Estimated by a model fitted to DFT

According to ML-estimated r2SCAN+rVV10, a CaCu5-type YCo<sub>5</sub>(10-10)/hexagonal cadmium selenide (11-20) stack (remark: this method failed a lab check: work of separation) has a work of separation of 1.66 J/m².

According to ML-estimated r2SCAN+rVV10, a rhombohedral Bi<sub>3</sub>Se<sub>4</sub>(0001)/chalcopyrite-type CuPN<sub>2</sub>(110) stack (remark: this method failed a lab check: work of separation) has a work of separation of 0.51 J/m².

According to ML-estimated r2SCAN+rVV10, a tetragonal molybdenum dioxide (100)/cubic zirconium dodecaboride (110) stack has a work of separation of 2.53 J/m².

According to ML-estimated r2SCAN+rVV10, P42/mnm CrO2(110) on R-3m Ti8C5(01-12) has a work of separation of 5.84 J/m².

According to ML-estimated r2SCAN+rVV10, a tetragonal V<sub>8</sub>N(100)/cubic calcium sulfide (100) stack (remark: this method failed a lab check: work of separation) has a work of separation of 1.55 J/m².

According to ML-estimated r2SCAN+rVV10, a cubic LaNi<sub>2</sub>(110)/rhombohedral molybdenum diboride (01-12) stack has a work of separation of 3.72 J/m².

At the ML-estimated r2SCAN+rVV10 level, a pyroxene-type BiGaO<sub>3</sub>(010)/4H silicon carbide (11-20) stack shows a work of separation of 0.69 J/m².

According to ML-estimated r2SCAN+rVV10, a bcc molybdenum(110)/tetragonal silver tetrafluoroaurate (101) stack (remark: this method failed a lab check: work of separation) has a work of separation of 2.99 J/m².

According to ML-estimated r2SCAN+rVV10, a tetragonal dihafnium silicide (001)/cubic ruthenium monosilicide (100) stack (remark: this method failed a lab check: work of separation) has a work of separation of 5 J/m².

At the ML-estimated r2SCAN+rVV10 level, a fcc aluminum(100)/orthorhombic Ag<sub>2</sub>BaSnS<sub>4</sub>(100) stack (remark: this method failed a lab check: work of separation) shows a work of separation of 0.91 J/m².

According to ML-estimated r2SCAN+rVV10, Pm-3m LaSn3(110) on P21/m Nb2Se3(10-1) has a work of separation of 1 J/m².

At the ML-estimated r2SCAN+rVV10 level, a CsCl-type SmRh(110)/B2 VTc(110) stack shows a work of separation of 3.68 J/m².

At the ML-estimated r2SCAN+rVV10 level, Pnma LaYO3(110) on R-3m RbTmO2(0001) shows a work of separation of 0.58 J/m².

According to ML-estimated r2SCAN+rVV10, a hexagonal beryllium(0001)/monoclinic bismuth dioxide (111) stack (remark: this method failed a lab check: work of separation) has a work of separation of 5.23 J/m².

According to ML-estimated r2SCAN+rVV10, a trigonal Ti<sub>3</sub>O(10-10)/tetragonal copper zinc germanium sulfide (103) stack (remark: this method failed a lab check: work of separation) has a work of separation of 3.26 J/m².

According to ML-estimated r2SCAN+rVV10, a Cu3Au-type PaIr<sub>3</sub>(111)/cubic FeNi<sub>3</sub>(111) stack has a work of separation of 4.3 J/m².

According to ML-estimated r2SCAN+rVV10, cobalt aluminide (110) on top of Li-terminated γ-LiAlO2-type lithium aluminate (101) (remark: this method failed a lab check: a work of adhesion's change between two substrates) has a work of separation of 0.87 J/m².

According to ML-estimated r2SCAN+rVV10, a rhombohedral antimony(01-15)/CrB-type tantalum monoboride (010) stack has a work of separation of 3.17 J/m².

At the ML-estimated r2SCAN+rVV10 level, a perovskite Ti<sub>3</sub>AlC(110)/spinel zinc rhodium oxide (100) stack (remark: this method failed a lab check: work of separation) shows a work of separation of 6.38 J/m².

According to ML-estimated r2SCAN+rVV10, a hcp lutetium(0001)/D022 NbGa<sub>3</sub>(112) stack has a work of separation of 3.1 J/m².

According to ML-estimated r2SCAN+rVV10, a C15 NdMg<sub>2</sub>(111)/monoclinic manganese phosphorus trisulfide (001) stack (remark: this method failed a lab check: work of separation) has a work of separation of 1.67 J/m².

According to ML-estimated r2SCAN+rVV10, a titanium disilicide (001) (Cmcm)/bcc molybdenum(100) stack has a work of separation of 4.45 J/m².

At the ML-estimated r2SCAN+rVV10 level, a hexagonal CaAgAs(10-10)/rhombohedral cesium dichloroiodide (11-20) stack shows a work of separation of 1.41 J/m².

At the ML-estimated r2SCAN+rVV10 level, Fm-3m InTe(111) on P-3m1 Ag2F(01-11) shows a work of separation of 1.25 J/m².